{"formula": "SmSi7Ir10", "sg": "P4/nmm, no. 129", "xc": "ML-DFT-r2SCAN", "F_vib including zero-point energy at 200 K [meV/atom]": 21.0}
{"formula": "Fe2Ni12AsP6", "sg": "P-1", "xc": "ML-DFT-r2SCAN", "F_vib including zero-point energy at 200 K [meV/atom]": 25.6}
{"formula": "Mn3S4", "sg": "Pbam", "xc": "ML-DFT-r2SCAN", "F_vib including zero-point energy at 200 K [meV/atom]": 20.5}
{"formula": "Gd2AsO2", "sg": "P-1, no. 2", "xc": "ML-DFT-r2SCAN", "F_vib including zero-point energy at 200 K [meV/atom]": 22.5}